Approximate values: calculated results with some random noise added.

Approximate HSE06 complex binding energy (neutral defects, isolated defects minus complex) for Ag on Zn's site next to Cl on S's site in zinc-blende ZnS (F-43m): about 4.14 eV.
For Mg on Hf's site next to N on O's site in HfO2 (Pca21) (remark: the host may rearrange around Mg_Hf–N_O(0); the host may rearrange around Mg_Hf(0)), the complex binding energy (neutral defects, isolated defects minus complex) at the approximate HSE06 level of theory is 2.69 eV.
With exchange and correlation described by approximate HSE06, the complex binding energy (neutral defects, isolated defects minus complex) for Y on La's site next to interstitial H in hexagonal La2O3 (P-3m1) is -0.16 eV.
We consider F on O's site next to Na on Zn's site in wurtzite ZnO (P63mc) (remark: a level of Na_Zn may be missing), for which the approximate HSE06 complex binding energy (neutral defects, isolated defects minus complex) is about 3.42 eV.
The predicted complex binding energy (neutral defects, isolated defects minus complex) for Ga on Zn's site next to W on In's site in InGaZnO4 (P2/m, an ordered alloy), using approximate HSE06, is -0.63 eV.
The approximate HSE06 number for the complex binding energy (neutral defects, isolated defects minus complex) of the As–B complex (AsSi–BSi) in 4H-SiC (P6₃mc, no. 186) is about 3.4 eV.
When B on C's site next to Cl on C's site in 4H-SiC (P63mc) is treated with approximate HSE06, the complex binding energy (neutral defects, isolated defects minus complex) is 3.12 eV.
What does approximate HSE06 give for the complex binding energy (neutral defects, isolated defects minus complex) of the N–Sr complex (NO–SrLa) in hexagonal La₂O₃ (P-3m1, no. 164) (remark: the host may rearrange around N_O–Sr_La(0))? 1.36 eV.
